Surrogate-model predictions

Within estimated r2SCAN+rVV10, Si-ended La$_2$SiO$_5$(010) with a TiAl(101) overlayer (remark: this method failed a lab check: a work of adhesion's change between two substrates) is found to have a work of separation of 1.2 J/m^2.
TaN(11$\bar{2}$0) [P$\bar{6}$2m] deposited on NiMnSb(100) [F$\bar{4}$3m] was studied in estimated r2SCAN+rVV10, where its work of separation equals 2.6 J/m^2.
NiB(010) [Cmcm] deposited on Co$_2$B(110) [I4/mcm] was studied in estimated r2SCAN+rVV10, where its work of separation equals 4.3 J/m^2.
Within estimated r2SCAN+rVV10, Cmcm V2B3(010) on P4/nmm BaZrN2(001) (remark: this method failed a lab check: work of separation) is found to have a work of separation of 1.9 J/m^2.
Within estimated r2SCAN+rVV10, Ti$_6$Ge$_5$(110) [Ibam] deposited on PtIn$_2$(111) [Fm$\bar{3}$m] is found to have a work of separation of 1.8 J/m^2.
Within estimated r2SCAN+rVV10, I4/mmm TaNi2(001) on I4/mmm Pt2Si(100) is found to have a work of separation of 3.9 J/m^2.
Within estimated r2SCAN+rVV10, In(001) [I4/mmm] deposited on PtO$_2$(110) [Pnnm] (remark: this method failed a lab check: work of separation) is found to have a work of separation of 2.7 J/m^2.
Fm-3m Ag(100) on Ia-3 Pr2O3(100) was studied in estimated r2SCAN+rVV10 (remark: this method failed a lab check: work of separation), where its work of separation equals 0.9 J/m^2.
HfH$_2$(112) [I4/mmm] deposited on TiGa$_3$(001) [I4/mmm] was studied in estimated r2SCAN+rVV10, where its work of separation equals 2.3 J/m^2.
Within estimated r2SCAN+rVV10, CuAl$_2$(110) [I4/mcm] deposited on MgGeAs$_2$(110) [I$\bar{4}$2d] (remark: this method failed a lab check: work of separation) is found to have a work of separation of 1.2 J/m^2.
PtTe(0001) [R$\bar{3}$m] deposited on InN(0001)B [P6$_3$mc] was studied in estimated r2SCAN+rVV10 (remark: this method failed a lab check: work of separation), where its work of separation equals 0.9 J/m^2.
Within estimated r2SCAN+rVV10, Fm-3m TiN(100) on Fm-3m Au(110) is found to have a work of separation of 1.6 J/m^2.